Machine-learning estimates, not calculations

Within ML-predicted HSE06, Mn on Hf's site next to a vacancy of Hf in monoclinic HfO2 is found to have a complex binding energy, Mn_Hf(-1) + v_Hf(-2) → Mn_Hf–v_Hf(-3) of 0.69 eV.